Q: What does ML-r2SCAN+rVV10 with HSE06 band edges give for interstitial O in Na2CaOsO6 (space group #14) (at the defect's most favorable μ limit) (remark: further charges may be stable)?
A: The formation energy with Fermi level in mid gap is 1.94 eV.

Task: estimate the ML-r2SCAN+rVV10 with HSE06 band edges result for Tm on Cd's site in CdZnSe2 (space group I-42d) (in the growth that favours it most) (remark: further charges may be stable).
Answer: formation energy with Fermi level in mid gap 0.63 eV

Q: What does ML-r2SCAN with HSE06 band edges give for Cl incorporated on the O sublattice in RuO2 (space group #136) (at the defect's most favorable μ limit) (remark: further charges may be stable)?
A: The formation energy with Fermi level in mid gap is 2.29 eV.

Task: estimate the ML-r2SCAN+rVV10 with HSE06 band edges result for Eu on Sr's site in Sr4As2O (space group I4/mmm) (in the growth that favours it most) (remark: further charges may be stable).
Answer: formation energy with Fermi level in mid gap -0.01 eV

Task: estimate the ML model of the study of a defect (r2SCAN, against HSE06's band edges) result for O on H's site in Y(NH3)(BH4)3 (space group Cmc21) (remark: further charges may be stable).
Answer: defect's formation energy in mid-gap, under the growth that favours it 1.66 eV

Q: What does ML-r2SCAN with HSE06 band edges give for a missing Zn atom in Li3Mg2ZnAs3 (space group #156) (at the defect's most favorable μ limit) (remark: further charges may be stable)?
A: The formation energy with Fermi level in mid gap is 0.31 eV.

Q: What does an ML model of the study of a defect (r2SCAN, against HSE06's band edges) give for Cu in an interstitial position in Ba2CaO3 (space group #164) (remark: further charges may be stable)?
A: The defect's formation energy in mid-gap, under the growth that favours it is 1.75 eV.

Task: estimate the ML-r2SCAN with HSE06 band edges result for Si incorporated on the Ga sublattice in GaN (space group #136) (at the defect's most favorable μ limit) (remark: further charges may be stable).
Answer: formation energy with Fermi level in mid gap -0.59 eV